Machine-learning estimates, not calculations

formula  symmetry  system  functional  result
bixbyite Y2O3  -  first-neighbour pair formed by a single C interstitial and a single Nb atom replacing Y  ML-HSE06  binding energy (positive if they attract) (Nb_Y(+1) + C_i(0) → Nb_Y–C_i(+1)) 1.47 eV
monoclinic HfO2  -  complex formed by a substitutional magnesium impurity at the hafnium site and the vanadium interstitial  surrogate HSE06 hybrid DFT  binding energy (positive if bound) for (Mg_Hf-vanadium_i)⁰ formed from Mg_Hf²⁻ + vanadium_i²⁺ 1.84 eV
diamond  -  complex of one S atom in place of a host C atom and one Ni atom in an interstitial position at nearest-neighbour separation  ML-predicted HSE06  fixed-charge binding energy (q = 0) 2.37 eV
CaF2  Fm-3m  O occupying one F site next to Ti at a site normally held by Ca  estimated HSE06  reaction energy gain for O_F(-1) + Ti_Ca(+1) → O_F–Ti_Ca(0) 1.32 eV
zinc-blende SiGe  F-43m  In_Ge-P_Si complex, an ordered alloy  surrogate HSE06  binding energy with pair and constituents neutral 1.81 eV
4H-SiC  -  complex of substitutional P on the C sublattice and the Si vacancy  surrogate HSE06  binding energy (positive if they attract) (P_C(+1) + v_Si(0) → P_C–v_Si(+1)) 1.6 eV
cubic ZnSe  -  Mo on Zn's site next to interstitial H  ML-HSE06  binding energy of the neutral pair 1.24 eV
HfZrO4  Pc  Mg_Hf substitution paired with a Re atom occupying a Zr site, an ordered alloy  ML-HSE06  energy released by the reaction Mg_Hf(-2) + Re_Zr(-3) → Mg_Hf–Re_Zr(-5) -0.67 eV
zinc-blende GaAs  F-43m  O at an interstitial site directly beside the Cl-on-As substitution  surrogate HSE06  binding energy (positive if they attract) (between neutral defects) 0.54 eV
wurtzite AlN  -  substitutional Mo on the Al site in the first coordination shell of the Nb_Al substitutional defect  ML-HSE06  binding energy for Mo_Al(+1) + Nb_Al(+1) → Mo_Al–Nb_Al(+2) 0.1 eV
bixbyite In2O3  -  Ca in place of one In atom next to Sr substituting for In  ML-predicted HSE06  fixed-charge binding energy for Ca_In(0) + Sr_In(+1) → Ca_In–Sr_In(+1) 1.01 eV
A-type La2O3  -  nearest-neighbour configuration of substitutional K on the La site and one Ca atom in place of a host La atom  ML-predicted HSE06  binding energy for all-neutral constituents 0.81 eV
monoclinic ZrO2  -  Ba_Zr substitution paired with Nb replacing a Zr atom  estimated HSE06  binding energy associated with Ba_Zr(+1) + Nb_Zr(+1) → Ba_Zr–Nb_Zr(+2) 0.16 eV
2H-WSe2  P63/mmc  Sc_W-V_W complex  ML-estimated HSE06  binding energy (positive if they attract) (Sc_W(-1) + v_W(0) → Sc_W–v_W(-1)) 1.26 eV
rutile GeO2  -  As on Ge's site next to Cl on O's site  ML-HSE06  binding energy (Fermi level at mid-gap) -0.52 eV
ZnTe  F-43m  Mn on Zn's site next to P on Zn's site  ML-predicted HSE06  association energy for Mn_Zn(0) + P_Zn(-1) → Mn_Zn–P_Zn(-1) 0.3 eV
bixbyite Sc2O3  -  Te_O substitutional defect in the first coordination shell of the Ta_Sc substitutional defect  ML-predicted HSE06  binding energy of the +6 complex -1.44 eV
InGaZnO4  P2/m  Ca on In's site next to Re on Ga's site, an ordered alloy  ML-estimated HSE06  equilibrium binding energy at the conduction band's bottom 0.31 eV
α-GaN  -  F_i-Ga_i pair  ML-estimated HSE06  binding energy (positive if they attract) (F_i(-1) + Ga_i(+3) → F_i–Ga_i(+2)) 2.25 eV
bulk 2H-MoS2  -  substitutional Si on the S site in the first coordination shell of a single H interstitial  ML-estimated HSE06  pair binding energy at total charge +1 0.8 eV
2H-WS2  P63/mmc  gallium in place of one tungsten atom paired with hafnium on the tungsten site  ML-estimated HSE06  binding energy of the complex formed via Ga_W(-1) + Hf_W(-2) → Ga_W–Hf_W(-3) -0.59 eV
α-Al2O3  -  interstitial Fe next to an interstitial Be atom  ML-HSE06  stabilization energy of the pair in Be_i(+2) + Fe_i(0) → Be_i–Fe_i(+2) 0.75 eV
diamond-cubic Ge  -  substitutional gallium on the germanium sublattice paired with a potassium atom at an interstitial site  estimated HSE06  binding energy (Fermi level at the valence band's top) 0.42 eV
α-quartz SiO2  -  C on Si's site next to interstitial Li  ML-predicted HSE06  binding energy (positive if they attract) (C_Si(0) + Li_i(-1) → C_Si–Li_i(-1)) 2.17 eV